* Sr7Pb2B2N4 (P4/nmm): ML-r2SCAN+rVV10 cohesive energy with spin-orbit coupling 4.3 eV/atom
* YAM (Y4Al2O9) (P2_1/c): ML-r2SCAN+rVV10 cohesive energy 7.1 eV/atom
* Ir(001) on ZnAl2O4(001) (spinel structure): ML-r2SCAN+rVV10 (remark: this method failed a lab check) contact angle 130 degrees
* BaCd2Sb2 (Pnma): ML-r2SCAN+rVV10 elastic constant (C33) 70 GPa